Predictions of a model fitted to DFT for materials that may not exist (not calculations)

Q: What does ML-r2SCAN+D4 give for Na2Zn3SnAs4 (space group Cm)?
A: The ΔH_f is -0.38 eV atom⁻¹.

Q: What does ML-r²SCAN give for ordered Nb0.5Ta1.5Ni (space group Fmm2)?
A: The plasma energy is 3.77 eV.

Task: estimate the ML-r2SCAN+rVV10 with HSE06 band edges result for a SrHg (110) (Pm-3m)/lanthanum phosphide (100) (Fm-3m) Schottky contact (remark: this method failed a lab check).
Answer: electron Schottky barrier -0.49 eV

Task: estimate the ML-r2SCAN+rVV10 result for C20H30N4O10(1-10) surface (space group P-1) (from the bulk band edges).
Answer: E_vac − E_VBM 5.81 eV

Task: estimate the ML-GGA-PBEsol result for the (10-1) surface of tin iridium oxide (SnIrO4) (space group P2_1/c).
Answer: γ_surf 1.61 J m⁻²

Q: What does ML-r2SCAN+rVV10 give for Zr2Pt2InSb (space group I-42d) (at 300 K)?
A: The lattice thermal conductivity κ_l in the absence of isotopic disorder is 13.1 W/mK.

Task: estimate the ML-r2SCAN+U+rVV10 result for Mn3Br7Cl (space group P3m1).
Answer: ΔH_f -0.99 eV atom⁻¹

Task: estimate the ML-r²SCAN result for lanthanum zinc selenide (La2ZnSe4) (space group Fd-3m).
Answer: electronic part of the relative permittivity (ε_el) 6.75